Approximate values from a learned model (not first-principles results):

At the ML-r²SCAN level, C4HfNb4P3Ti2 [P63/mmc] shows a bulk over shear modulus of 1.55.